Task: estimate the ML-r2SCAN result for the (01-1) surface of Yb2(K2O4)(HPO3)2·4H2O (P-1).
Answer: specific surface energy 0.37 J m⁻²